ML estimates for possibly hypothetical materials.

Formula	Space group	Case	Theory	Median phonon scattering time for heat-carrying modes [ps]
Ag2InGaSe4	Cm	at 300 K	ML-r2SCAN	2.40
AsBaNbS₆	P312, trigonal	temperature: 300 K	ML-r2SCAN	5.1
B₆CaO₁₂Sr₂	R3̄, rhombohedral	temperature: 300 K	ML-r2SCAN	5.1
Ba₆SSe₅	C2/m, monoclinic	temperature: 300 K	ML-r2SCAN+rVV10	21.8
Ge₂O₇SrTi	C2, monoclinic	temperature: 300 K	ML-r2SCAN	3.43
Y2Zn(MoO4)2(IrO3)2	P-1	at 300 K	ML-r2SCAN	6.9
Bi₂CaO₆Pt	P2₁/c, monoclinic	temperature: 300 K	ML-r2SCAN	13.5
BiCGaO₅	C2/m, monoclinic	temperature: 300 K	ML-r2SCAN	7.8
KEr3TaAl5S17	Ia-3d	at 300 K	ML-r2SCAN	8.4
Mg₂N₃V	C2/m, monoclinic	temperature: 300 K	ML-r2SCAN	4.04
N₁₀Rb	Im3̄, cubic	temperature: 300 K	ML-r2SCAN	3.09
Ca2GeSe4	P1	at 300 K	ML-r2SCAN	5.5
B₂CrLa₂Na₂O₁₀	P2₁/c, monoclinic	temperature: 300 K	ML-r2SCAN	4.4
Ag₆CrS₄Te₈Tm₂V₂	P1̄, triclinic	temperature: 300 K	ML-r2SCAN+rVV10	9.3
Ga₇Sb₃Sr₃Te₉	P6₃mc, hexagonal	temperature: 300 K	ML-r2SCAN+rVV10	15.8
B₂H₂O₅Sr₃	Immm, orthorhombic	temperature: 300 K	ML-r2SCAN	5.8
CoGeTeF6	P-31c	at 300 K	ML-r2SCAN+U	5.0
SiPN3	P21	at 300 K	ML-r2SCAN	53
In₂P₂Sr	R3̄m, rhombohedral	temperature: 300 K	ML-r2SCAN	28.0
O₂SSr₂TeZn₂	C2, monoclinic	temperature: 300 K	ML-r2SCAN	11.5
Ni3P2Se8	P-3m1	at 300 K	ML-r2SCAN+rVV10	16.8
Al₃₁GaN₃₂	P4̄3m, cubic	temperature: 300 K	ML-r2SCAN	52
MgSe	Fm3̄m, cubic	temperature: 300 K	ML-r2SCAN+rVV10	14.0
Ca₃F₉NaZn	P6̄c2, hexagonal	temperature: 300 K	ML-r2SCAN	2.86
AgLu5S8	R-3	at 300 K	ML-r2SCAN	21.2
Ge₂Hg₆Se₁₂Sn	Pnma, orthorhombic	temperature: 300 K	ML-r2SCAN	13.7
Cd2Si2NP3	C2	at 300 K	ML-r2SCAN	89
Ba₂CoO₃	C2/c, monoclinic	temperature: 300 K	ML-r2SCAN	8.7
H₄SrZn	Cmc2₁, orthorhombic	temperature: 300 K	ML-r2SCAN	6.7
GeLi₂Te₄Zn	I4̄2m, tetragonal	temperature: 300 K	ML-r2SCAN	44
Be₂GeHgS₄	Pmn2₁, orthorhombic	temperature: 300 K	ML-r2SCAN	25.6
MnRh₂S₄	Fd3̄m, cubic	temperature: 300 K	ML-r2SCAN	54